Machine-learning estimates, not calculations

According to ML-estimated HSE06, Sn on the Zr site next to interstitial H in m-ZrO2 has a binding energy (positive if they attract) (Sn_Zr(-2) + H_i(-1) → Sn_Zr–H_i(-3)) of -0.12 eV. According to ML-estimated HSE06, interstitial Cu next to interstitial Ni in 4H-SiC [P63mc] has a binding energy, neutral complex from neutral partners of 0.85 eV. According to ML-predicted HSE06, a nearest-neighbor pair of interstitial Cl and substitutional S on the Ge sublattice in diamond-cubic Ge has a binding energy at E_F = the valence band's top of 0.93 eV. According to ML-estimated HSE06, the nearest-neighbour pair of La at a site normally held by Al and Si substituting for Al in cubic AlAs has a binding energy (Fermi level at mid-gap) of 0.14 eV. At the estimated HSE06 level, the La-on-Al substitution as a nearest neighbour of one Mn atom in an interstitial position in α-Al2O3 shows a binding energy with the Fermi level at the conduction band's bottom of 0.48 eV. According to estimated HSE06, the Li-on-Ga substitution in the first coordination shell of substitutional Sc on the Ga site in beta-Ga2O3 [C2/m] has a binding energy (positive if they attract) (Fermi level at the host's own trapped hole's level) of 0.16 eV. According to estimated HSE06, the first-neighbour pair formed by S substituting for Si and a single Na interstitial in diamond cubic Si [Fd-3m] has a neutral complex dissociation energy of 0.78 eV. At the ML-HSE06 level, a complex of O on the As site and a Na_i interstitial in ZB GaAs shows a fixed-charge binding energy for O_As(+1) + Na_i(+1) → O_As–Na_i(+2) of -0.16 eV. At the ML-estimated HSE06 level, the first-neighbour pair formed by Ca occupying one Ga site and the Hf-on-Ga substitution in wurtzite GaN shows a pair binding energy (Ca_Ga(0) + Hf_Ga(+1) → Ca_Ga–Hf_Ga(+1)) of 0.24 eV. At the estimated DFT-HSE06 level, Hf on Al's site next to interstitial vanadium (V, which isn't a vacancy) in wurtzite AlN [P63mc] shows a binding energy (positive if they attract) (Hf_Al(0) + vanadium_i(0) → Hf_Al–vanadium_i(0)) of 1.47 eV. According to surrogate HSE06, a complex of substitutional N on the C sublattice and an extra, interstitial Fe atom in diamond has a binding energy (Fermi level at mid-gap) of 1.48 eV. At the ML-predicted HSE06 level, interstitial Co beside a vacancy on the Hf site in monoclinic HfO2 shows a stabilization energy of the pair in v_Hf(0) + Co_i(+2) → v_Hf–Co_i(+2) of 2.62 eV. According to estimated HSE06, a fluorine atom occupying an oxygen site beside carbon substituting for hafnium in hafnon, HfSiO4 has an energy lowering upon pairing, C_Hf(-2) + F_O(+1) → C_Hf–F_O(-1) of 2.06 eV. According to surrogate HSE06, the V_O-Cr_i pair in bixbyite In2O3 [Ia-3] has a pair binding energy for a Fermi level at the conduction band's bottom of 0.94 eV. At the ML-estimated HSE06 level, N at an O site beside a Mg_Zr substitution in Hf0.5Zr0.5O2 in hafnia's polar orthorhombic form, with Hf and Zr in alternate (001) planes shows an energy released by the reaction Mg_Zr(-2) + N_O(+4) → Mg_Zr–N_O(+2) of 2.96 eV. According to surrogate HSE06, substitutional Ga on the Sn site with the Ti_Sn substitutional defect as its nearest neighbour in α-SnO [P4/nmm] has an association energy for Ga_Sn(+1) + Ti_Sn(0) → Ga_Sn–Ti_Sn(+1) of -0.01 eV. According to ML-HSE06, rhenium in place of one strontium atom next to a titanium vacancy in tetragonal SrTiO3 has a binding energy for Re_Sr(+4) + v_Ti(0) → Re_Sr–v_Ti(+4) of 0.31 eV. According to estimated HSE06, C occupying one Si site as a nearest neighbour of C occupying one N site in β-Si3N4 has a binding energy (positive if they attract) (C_N(-1) + C_Si(0) → C_N–C_Si(-1)) of 1.34 eV. According to ML-predicted HSE06, C on O's site next to a vacancy of Si in α-quartz SiO2 has a Fermi-level-dependent binding energy at mid-gap of 6.77 eV. According to ML-HSE06, a single Be interstitial and the Ni_i defect on neighbouring sites in MgO [Fm-3m] has a pair binding energy (Be_i(+2) + Ni_i(+1) → Be_i–Ni_i(+3)) of -0.74 eV. According to ML-HSE06, a complex of C on the Si site and a C interstitial in SiGe, ordered as zinc blende (the real alloy is random) has a binding energy, neutral complex from neutral partners of 1.35 eV. According to estimated HSE06, an interstitial Mn atom as a nearest neighbour of Al substituting for Ga in CuAu-I ordered InGaAs2 [P-4m2] (an ordered alloy) has an energy lowering upon pairing, Al_Ga(0) + Mn_i(+2) → Al_Ga–Mn_i(+2) of 0.06 eV. At the surrogate HSE06 level, the nearest-neighbour pair of N on the O sublattice and one F atom in an interstitial position in cubic Y2O3 [Ia-3] shows a fixed-charge binding energy (q = +2) of 2.26 eV. According to ML-HSE06, a complex of interstitial Li and a Li interstitial in ZnTe [F-43m] has a binding energy for all-neutral constituents of -0.28 eV. According to ML-HSE06, a complex of a F_O substitution and an extra, interstitial N atom in rutile GeO2 has an energy lowering upon pairing, F_O(+1) + N_i(0) → F_O–N_i(+1) of 0.31 eV. According to ML-HSE06, the B-on-N substitution with Mo occupying one B site as its nearest neighbour in bulk hexagonal BN has a binding energy of the complex formed via B_N(0) + Mo_B(+2) → B_N–Mo_B(+2) of 3.06 eV.